Estimates, from a fitted model

For each compound: ML-estimated indentation hardness [gigapascals]; ML-estimated enthalpy of formation ΔH_f [eV/atom]; ML-estimated bulk modulus [gigapascals]
Mn$_2$Ge$_3$ (space group P6$_3$/mmc), 4.6, -0.11, 90
SbCoTe, 7.1, -0.26, 100
HoAl$_{12}$, 3.2, -0.16, 78
VGe$_2$, 7.1, -0.17, 130
Be$_7$N$_3$, 16, -0.82, 170
RhCo$_2$Sn, 4.6, -0.20, 190
Ti$_{0.49}$W$_{0.51}$C, 29, -0.60, 330
Zr$_3$O$_2$, 11, -2.36, 190
Nb$_{0.6}$Hf$_{0.4}$N$_{0.98}$, 18, -1.53, 290
Pr$_6$Co$_3$Ni$_4$Ge$_8$, 5.4, -0.73, 100
OsB$_{0.85}$Ge$_{0.15}$, 17, -0.21, 360
Sr$_3$Ni$_4$Al$_{13}$, 6.5, -0.45, 80
FeCoPtPd, 2.2, -0.17, 200
Mn$_2$Sn$_{0.2}$Si$_{0.8}$O$_4$F$_2$, 7.9, -2.57, 100
Sr(AsO$_3$)$_2$, 5.4, -2.05, 110
Be3Fe2Si6O18, 12, -2.87, 140